Surrogate-model predictions for possibly hypothetical materials.

With an ML model of the study of a defect (r²SCAN, against HSE06's band edges), we obtain for substitutional nitrogen on the selenium site in Ba₃Mg₂Sn₄Te₄Se₁₂ [P1̄] (remark: further charges may be stable) a mid-gap defect formation energy in the most favourable chemical-potential limit of 3.04 eV. With ML-r²SCAN+rVV10 with HSE06 band edges, we obtain for BeO(101̄0) (P6₃mc)/RbTmS₂(101̄4) (R3̄m) (remark: 4f levels left out) a valence band offset Ev(BeO) − Ev(RbTmS₂) of -2.57 eV. Calculations on Tb₄MgBr₃O₁₂ [P1̄] with ML-r²SCAN+U and HSE06 yield an optical permittivity ε_opt of 3.96. With ML-r2SCAN meta-GGA, we obtain for the (010) surface of Y9GeSe3O4 [Imm2] a work function of 2.91 eV. With ML-r2SCAN meta-GGA, we obtain for the (121) surface of Zr2Mo3Si4 [Pnma] a work function of 4.32 eV. With ML-DFT (PBEsol), we obtain for Th2MnIr [P21/m] an intrinsic resistivity at 300 K of 68 μΩ-cm. Calculations on the (101̄1) face of LaHfSn₃ [P6₃/mmc] with ML-r2SCAN meta-GGA yield a surface energy σ of 0.95 J/m^2. With ML-r²SCAN+U, we obtain for TlMnZrF₇ [Cmcm] (remark: without LO-TO splitting) a highest optical phonon frequency at Γ of 585 cm^-1. With ML-r²SCAN+rVV10, we obtain for CuS₂(100) (Pa3̄) with a Bi(011̄2) (R3̄m) overlayer (remark: this method failed a lab check) a work of interfacial separation of 0.54 J/m^2. With ML-DFT (PBEsol), we obtain for Sc9Mn3Ga6IrPd5 [R-3m] a compression modulus of 124 GPa. With ML-r2SCAN meta-GGA, we obtain for the (100) face of HfSiGeO₆ [Fmm2] (from the bulk band edges) a valence band maximum below the vacuum level of 8.39 eV. With ML-r²SCAN+rVV10, we obtain for Cs₂HgSe [Fm3̄m] an effective hole mass of 1.20 m_0. With an ML model of a dielectric-dependent hybrid + SOC, we obtain for K0.5Ag0.5TaO3/K0.5Ag0.5Nb0.75Sb0.25O3 on K0.5Ag0.5NbO3(001) (remark: this method failed a lab check) a conduction band offset Ec(K₀.₅Ag₀.₅Nb₀.₇₅Sb₀.₂₅O₃) − Ec(K₀.₅Ag₀.₅TaO₃) of -0.62 eV. Calculations on molybdenum diboride [C2/m] with ML-r²SCAN, from the Fermi surface yield a ⟨ħω_p⟩ of 5.49 eV. Calculations on N on S's site in Cu2Al2Se3S [C2] with ML-HSE06 hybrid DFT (remark: further charges may be stable) yield an acceptor ionization energy (1−/0) of 0.38 eV. With ML-r2SCAN meta-GGA, we obtain for YAuO₃ [Pnma] an optical permittivity ε_opt of 5.64. With ML-r²SCAN+rVV10, we obtain for CoAl(110) on BaO-terminated BaTiO₃(001) (remark: this method failed a lab check) a work of separation (WoS) of 0.66 J/m^2. With ML-DFT (PBEsol), we obtain for Mg₂Ta₅C₃ [R3̄m] a compression modulus of 161 GPa. With ML-r²SCAN+rVV10, we obtain for Y₁₀Fe₇Co₇Bi₄Te₃ [Immm] a compression modulus of 85 GPa. With an ML model of the study of a defect (r²SCAN, against HSE06's band edges), we obtain for an indium interstitial defect in lithium tetrachloroaluminate [P2₁/c] (remark: further charges may be stable) a mid-gap defect formation energy in the most favourable chemical-potential limit of 2.05 eV. Calculations on the (102) face of Hg₂GeZnS₄ [I4̄2m] (from the bulk band edges) with ML-HSE06 hybrid DFT yield a valence band maximum below the vacuum level of 6.05 eV. With ML-r²SCAN+rVV10, we obtain for Tl₃NbSe₂S₂ [Fmm2] a CBM effective mass of 1.05 m_0. Calculations on amorphous Al69Si31 oxynitride with 37% N with ML-r2SCAN meta-GGA (remark: a learned potential made the glass) yield an energy of formation (E_form) of -2.30 eV per atom. With ML-r²SCAN+rVV10 with HSE06 band edges, we obtain for Ta₃Al₂C(110) (P4₁32)/RbNdS₂(0001) (R3̄m), fit 2 (remark: this method failed a lab check; 4f levels left out) a Schottky barrier Φn of 2.60 eV.